Source of all values: a machine-learned model estimating the named method's output, not calculations or measurements. Some random noise has been added.

ML-estimated r²SCAN predicts the interface segregation energy for P at a site normally held by Si sitting between the Hf4CuSi4 (relaxed from COD 7213544) film and the SiGe (110) surface (remark: an idealized interface) to be -1.4 eV.
With exchange and correlation described by ML-estimated r²SCAN, the interface segregation energy (lowest-energy interface site minus semiconductor bulk site) for an interface between Ni3Ge and Si (100) containing an interstitial Ag atom (remark: an idealized interface) is -1.42 eV.
The table lists the ML-estimated r²SCAN segregation energy per atom (most stable interface position minus a position inside the semiconductor) for YZn on Si (110) with the Fe interstitial at the interface (remark: an idealized interface) as -1.9 eV.
This section concerns an overlayer of Ag (111) on Ti2N (101) with N at an areal density of 9.7 nm^-2 at the buried interface (remark: this method has passed no lab check, and failed one on pairs that react), whose relaxed separation work in ML-estimated r2SCAN+rVV10 is 1.7 J m⁻².
The interstitial trapping energy obtained with ML-estimated HSE06 for an extra Nb atom between lattice sites trapped by a vacant site bordered by two Si in substitutional positions in diamond-cubic germanium (Fd-3m, no. 227) (remark: all defects neutral) is 3.6 eV.
Note that the ML-estimated r²SCAN separation energy per unit area (after relaxation, impurity kept on the side that minimizes the energy) for the Al (111)/ε-TaN-structured TaN (11-20) boundary decorated with an amount of P equivalent to 1/3 ML (remark: not checked against measurements) is 0.87 J m⁻².
System: the interface between Ti (0001) and CaF2 (111) containing a sheet density of 1.2e15 N atoms per cm² (remark: not checked against measurements); functional: ML-estimated r²SCAN; work of separation: 0.4 J m⁻².
Within ML-estimated r²SCAN, the bulk-to-interface transfer energy (dopant energy at the best interface site minus that in the semiconductor) for the La/SiGe (110) interface with Se occupying one Si site (remark: an idealized interface) comes to -3.30 eV.
ML-estimated r²SCAN | C on the Ge sublattice placed at the AuZn-on-Ge (100) interface (remark: an idealized interface) | energy of segregation (dopant at the optimal interface site minus dopant in the semiconductor) | -0.1 eV
ML-estimated HSE06 | the zinc–gold complex (Zn_i–Au_Si) in Si | Eb (neutral defects, isolated defects minus complex) | about 1.8 eV
